Note: every value here is a machine-learned estimate of the named method's result; none was calculated or measured. Some random noise has been added.

For a system consisting of the Pd(001)/β-silicon nitride-structured Si₃N₄(0001) boundary decorated with sulfur impurities at 4.0e14 cm⁻² (remark: not checked against measurements), the ML-estimated r2SCAN meta-GGA relaxed film-substrate work of separation is 0.67 J m-2.
If you need the minimum segregation energy (interface minus semiconductor interior, at the most favourable site) for the gold interstitial placed at the Cu-on-Ge(110) interface (remark: an idealized interface), ML-estimated r2SCAN meta-GGA gives -2.46 eV.
The predicted segregation energy (energy change on moving the dopant from inside the semiconductor to its most stable interface site) for a substitutional phosphorus atom placed at the ZrIr₃-on-SiGe(001) interface (remark: an idealized interface), using ML-estimated r2SCAN meta-GGA, is -1.2 eV.
Here the binding energy Eb (energy released on pairing) for neutral pair from neutral constituents for Bi on Ga's site next to Mg on Ga's site in wurtzite GaN (P63mc) is given by ML-estimated HSE06 hybrid DFT as 3.6 eV.
The ML-estimated r2SCAN+rVV10 data give the work of separation for Pb(001) on WSi₂(110) with hydrogen impurities at 5.7e14 cm⁻² trapped beneath the film (remark: this method has passed no lab check, and failed one on pairs that react) as 0.9 J m-2.
In ML-estimated HSE06 hybrid DFT, the Eb (positive if bound) for neutral defects associated with a Mo–Ca defect pair (Mo_i–Ca_Si) in diamond cubic elemental silicon (Fd-3m) is about 2.5 eV.
What does ML-estimated r2SCAN meta-GGA give for the energy of segregation (dopant at the optimal interface site minus dopant in the semiconductor) of PdGe on Ge(001) with carbon substituting for Ge at the interface (remark: an idealized interface)? -0.51 eV.
[ML-estimated r2SCAN meta-GGA] The bulk-to-interface transfer energy (dopant energy at the best interface site minus that in the semiconductor) for the Nb_i defect at the interface of PdGe on Si(001) (remark: an idealized interface) is -1.7 eV.
The ML-estimated r2SCAN+rVV10 prediction for the work of separation after relaxation of an interface holding 7.1 fluorine atoms per square nanometre between Al(111) and HfC(110) (remark: this method has passed no lab check, and failed one on pairs that react) is about 2.8 J m-2.
When an extra iron atom between lattice sites in the interfacial region of YC₂/Si(110) (remark: an idealized interface) is treated with ML-estimated r2SCAN meta-GGA, the segregation energy per dopant atom is about -2.12 eV.
Turning to Rh(111) bonded to LaAlO₃(101̄0) with chlorine at a coverage of 0.46 ML in between (remark: this method failed a lab check: a work of adhesion's change between two substrates), the ML-estimated r2SCAN+rVV10 relaxed interfacial work of separation amounts to 0.5 J m-2.
If ML-estimated HSE06 hybrid DFT is used for Zr on Be's site next to interstitial Cl in wurtzite BeO (P63mc), the resulting pairing energy for neutral pair from neutral constituents (positive means attraction) is about 5.17 eV.
Turning to MoB₂(011̄2) coated with CoAl(110), with 1/2 ML of oxygen at the boundary (remark: this method has passed no lab check, and failed one on pairs that react), the ML-estimated r2SCAN+rVV10 relaxed adhesion energy (work per area to split the interface, minimized over which surface keeps the impurity) amounts to 1.80 J m-2.
If you need the work of separation (relaxed, with the impurity staying on whichever surface gives the lower energy) for Pt(001)/InTaO₄(010) with hydrogen at a dose of 6.0e14 cm^-2 between film and substrate (remark: not checked against measurements), ML-estimated r2SCAN meta-GGA gives about 0.5 J m-2.
For a system consisting of the Mg_Si substitutional defect at the buried interface of ZrC (rock salt)-covered Si(110) (remark: an idealized interface), the ML-estimated r2SCAN meta-GGA solute segregation energy (energy with the dopant at its preferred interface site less that with it in the semiconductor) is -3.3 eV.
